ML-DFT-HSE06 predicts that monoclinic ordered Na0.5Li0.5CuO2 in P2_1/m has an estimated band gap of 2.07 eV.

ML-r2SCAN+U predicts that monoclinic FrClF4 in C2/c (remark: without LO-TO splitting) has a highest zone-center phonon of 610 cm-1.

ML-r2SCAN with hybrid band edges gives amorphous Hf0.9Sm0.1O1.95 on monolayer WS2 (remark: a learned potential made the glass; this method failed a lab check; 4f levels left out) an electron barrier of 2.08 eV.

ML-DFT-r2SCAN gives a solid solution of iodine in tantalum at a temperature of 400 K a free energy of segregation to grain boundaries of -1.27 eV.

ML-r2SCAN+rVV10 with HSE06 band edges gives the monoclinic As2Te3(001)/monoclinic Ba3P14(10-1) heterojunction a valence offset (film less substrate) of 0.94 eV.

ML-r2SCAN+rVV10 gives cubic RuGe(110) with a cubic RbI(100) overlayer (remark: this method failed a lab check) a work of separation of 0.46 J/m².

ML-r2SCAN+rVV10 predicts that orthorhombic BaZnOS(010) with a cubic GaN(100) overlayer (remark: this method failed a lab check) has a work of separation of 1.67 J/m².

ML-DFT-r2SCAN predicts that an amorphous SiO2–HfO2 dielectric stack whose Gd–La–O interlayer contains 3.6×10¹⁴ cations per square centimetre (50% Gd and 50% La) (remark: a learned potential made the glass; this method failed a lab check; the HfO2 is largely crystalline) has a threshold shift of -0.561 V.

ML-DFT-r2SCAN gives trigonal LiBCl4 in P3_121 an electronic permittivity of 2.50.

ML-DFT-r2SCAN predicts that a solid solution of bromine in nickel at a temperature of 750 K has a free energy of segregation to grain boundaries of -1.24 eV.

ML-DFT-r2SCAN predicts that SrPt3Ga in I4mm has a plasma frequency of 3.72 eV.

ML-r2SCAN with HSE06 band edges gives TiRh3/Ge(110) (remark: this method failed a lab check) an electron barrier of 0.60 eV.